# Approximate values from a learned model for possibly hypothetical materials (not calculations)

| crystal | space group | method | interband ε2 (5 eV) |
|---|---|---|---|
| AlCu2Sc4Zn | R-3m | ML-DFT-r2SCAN | 8.21 |
| CoCr2Ru | Fm-3m | ML-DFT-r2SCAN | 9.4 |
| Al27La2Pt5Sr3Zn8 | P63/mmc | ML-DFT-r2SCAN | 5.90 |
| LaSrZn6 | Amm2 | ML-DFT-r2SCAN | 5.54 |
| In3Ga8Sc3 | Immm | ML-DFT-r2SCAN | 5.99 |
| As3GeV2 | P-4m2 | ML-DFT-r2SCAN | 16.6 |
| BCo6Ge2 | P-62m | ML-DFT-r2SCAN | 9.1 |
| CoGe5 | Pmma | ML-DFT-r2SCAN | 11.2 |
| Ge5Mg10Ni8Pd12Zn5 | C2 | ML-DFT-r2SCAN | 6.23 |
| AlAuN2Y4 | P-6m2 | ML-DFT-r2SCAN | 5.80 |
| Er2SeW | P21/c | ML-DFT-r2SCAN | 8.7 |
| Ag4Cu2F9 | C2/c | ML-DFT-r2SCAN | 1.16 |
| AgAuSbSr2 | P-31m | ML-r2SCAN+rVV10 | 5.49 |
| Ca4Au3In | Pmm2 | ML-DFT-r2SCAN | 4.67 |
| Sc2NiRh2 | R-3 | ML-DFT-r2SCAN | 10.3 |
| AlMgSi2 | P63/mmc | ML-DFT-r2SCAN | 10.0 |
| La3YIr2 | Ibam | ML-DFT-r2SCAN | 8.33 |
| As2PSe | R-3m | ML-DFT-r2SCAN | 3.10 |
| TiYRhPt | Pm | ML-DFT-r2SCAN | 9.3 |
| AlBCoCrSe6 | P-1 | ML-r2SCAN+rVV10 | 7.59 |
| Ir4NbP4Pt4 | I4/m | ML-DFT-r2SCAN | 10.7 |
| GdK6O8 | Fm-3m | ML-DFT-r2SCAN | 0.470 |
| AgNi2Zn9 | P6/mmm | ML-DFT-r2SCAN | 5.24 |
| CaGe9Sr2 | R-3m | ML-DFT-r2SCAN | 7.05 |
| Pt3Zn4 | Immm | ML-DFT-r2SCAN | 6.81 |
| ScSeAl2 | Pnma | ML-DFT-r2SCAN | 9.0 |
| Al4Ge4Ho3 | Immm | ML-DFT-r2SCAN | 8.8 |
| V18Cu5Ag4Pt6Rh15 | P3m1 | ML-DFT-r2SCAN | 8.8 |
| Sr2Zn2Bi3 | Cmcm | ML-r2SCAN+rVV10 | 6.14 |
| CaPt3Y4 | Cmcm | ML-DFT-r2SCAN | 7.65 |
| CoPdRhTa | Pmmm | ML-DFT-r2SCAN | 9.2 |
| Al2TiZr2 | P4/mbm | ML-DFT-r2SCAN | 8.46 |